Calculated results with some random noise added

* alpha-Al2O3 (R-3c), vacancy on the O site beside Hf on the Al site: approximate HSE06 location of ε(0/-1) above the valence band edge 6.3 eV
* wurtzite GaN, B on Ga's site next to Mn on Ga's site: approximate HSE06 energy of the 0/-1 transition above the valence band top 1.72 eV
* BN (F-43m), one C atom in place of a host N atom paired with the Mg-on-B substitution at nearest-neighbour distance: approximate HSE06 pair binding energy at total charge -1 0.67 eV
* β-Ga2O3, complex of Li substituting for Ga and N in place of one O atom: approximate HSE06 ε(0/-2) − E_V 2.89 eV
* orthorhombic Si2N2O, F substituting for O paired with a H interstitial: approximate HSE06 (remark: the host may rearrange around F_O–H_i(0)) ε(+2/0) above the valence band maximum 1.37 eV
* zinc-blende ZnSe, Li on the Zn sublattice with Li substituting for Zn as its nearest neighbour: approximate HSE06 binding energy of the pair in charge state -2 -0.78 eV
* HfZrO4 (Pc), O vacancy beside Ga in place of one Hf atom, an ordered alloy: approximate HSE06 transition level below conduction band (+1/-1) 1.7 eV
* ZnO (P63mc), Sn migration by the interstitial mechanism, wurtzite, charge +4: approximate r2SCAN (remark: r2SCAN's barrier changed by +0.32 eV from the smaller supercell to the larger, so it may not be converged in the cell's size; In r2SCAN another form that isn't compact lies up to 0.3 eV below the one that the barrier counts from) energy barrier for diffusion (excluding formation) (within the (0 0 1) plane) 1.68 eV
* zinc-blende BAs, +1 state of P interstitial: approximate HSE06 long-range migration barrier (in all three dimensions) 1.63 eV
* monoclinic HfO2, Nb substituting for Hf beside N replacing an O atom: approximate HSE06 (remark: N_O–Nb_Hf(+6) may not be converged; N_O(+5) may not be converged) binding energy (positive if they attract) (N_O(+5) + Nb_Hf(+1) → N_O–Nb_Hf(+6)) -0.63 eV
* monoclinic ZrO2 (P21/c), nearest-neighbour pair of one H atom in an interstitial position and La on the Zr sublattice: approximate HSE06 stabilization energy of the pair in La_Zr(-1) + H_i(-1) → La_Zr–H_i(-2) -0.24 eV
* bixbyite In2O3 (Ia-3), Ge_In-N_O pair: approximate HSE06 (remark: the host may rearrange around Ge_In–N_O(+5); Ge_In–N_O(+5) may not be converged) transition level above valence band (+5/+3) 0.02 eV
* HfSiO4 (I41/amd), boron on the silicon site next to phosphorus on the silicon site: approximate HSE06 (remark: some electrons of B_Si–P_Si(-4) may be the host's own; B_Si–P_Si(-4) may not be converged) transition level above valence band (-2/-4) 6.69 eV
* 2H-MoS2, complex of the P-on-S substitution and one Ti atom in place of a host Mo atom at nearest-neighbour separation: approximate HSE06 ε(-1/-2) referenced to the valence band edge 0.53 eV
* rutile GeO2, complex of a vacancy on the Ge sublattice and As substituting for Ge at nearest-neighbour separation: approximate HSE06 (remark: As_Ge–v_Ge can rearrange into a lower defect; v_Ge can rearrange into a lower defect) binding energy (positive if they attract) (Fermi level at mid-gap) 1.82 eV
* CuAu-type InGaAs2, S replacing an As atom next to a Ga vacancy, an ordered alloy: approximate HSE06 charge transition level (-1/-2) below the conduction band minimum -0.22 eV
* silicon, 1NN complex of the Zn_Si substitutional defect with the B-on-Si substitution: approximate HSE06 (remark: at or just beyond a band edge in HSE06) +1/0 ionization level above the VBM -0.06 eV
* wurtzite AlN, scandium on the aluminum site paired with the nitrogen vacancy: approximate HSE06 charge-conserving binding energy for Sc_Al(0) + v_N(0) → Sc_Al–v_N(0) 0.71 eV
* C (Fd-3m), substitutional O on the C sublattice: approximate HSE06 ε(+1/0) − E_V 1.98 eV
* zinc-blende CdTe, Ga on Cd's site next to a vacancy of Te: approximate HSE06 binding energy (positive if they attract) (Ga_Cd(+1) + v_Te(0) → Ga_Cd–v_Te(+1)) 0.6 eV
* Si3N4 (P63/m), 0 state of diffusing Ag interstitials, β-phase, unpaired electrons: 1: approximate r2SCAN hopping barrier for long-range diffusion (along [0 0 1]) 0.19 eV
* ZrSiO4 (I41/amd), substitutional S on the O sublattice diffusing with a O vacancy in the +2 charge state, zircon-type: approximate r2SCAN migration barrier (in all three dimensions) 2.23 eV
* α-quartz SiO2, Zr_Si-O_i pair: approximate HSE06 complex binding energy for total charge -2 1.19 eV
* bixbyite Sc2O3, Sc vacancy beside substitutional F on the O sublattice: approximate HSE06 (remark: at or just beyond a band edge in HSE06) transition level above valence band (-2/-4) 5.71 eV
* 4H-SiC (P63mc), Be on the Si sublattice immediately neighbouring one Be atom in place of a host Si atom: approximate HSE06 (remark: Be_Si–Be_Si(0) may not be converged; Be_Si–Be_Si can rearrange into a lower defect) 0/-1 level, VBM-referenced 0.19 eV
* cubic GaP, N on P's site next to O on P's site: approximate HSE06 binding energy at E_F = the valence band's top 0.52 eV
* cubic CeO2, Sc on Ce's site: approximate HSE06 (remark: the host may rearrange around Sc_Ce(+1)) thermodynamic +1/-1 level above the valence band 0.46 eV
* ZnS (F-43m), Na atom at an interstitial site [+1], zinc-blende: approximate HSE06 energy barrier for diffusion (excluding formation) (in all three dimensions) 1.23 eV
* rock-salt MgO, one Ga atom in place of a host Mg atom next to Ti occupying one Mg site: approximate HSE06 binding energy for E_F pinned at the conduction band's bottom 0.43 eV
* InP, vacancy-mediated As_P (V_P partner) carrying total charge -1, zinc-blende: approximate HSE06 activation energy for migration (in all three dimensions) 2.43 eV
* zinc-blende GaAs, Cu substituting for Ga adjacent to one Ga atom in place of a host As atom: approximate HSE06 (remark: Cu_Ga–Ga_As can rearrange into a lower defect) ε(0/-1) − E_V 0.56 eV
* Y2O3, Ti(i) in charge state +2, bixbyite, unpaired electrons: 2: approximate r2SCAN hopping barrier for long-range diffusion (in all three dimensions) 2.67 eV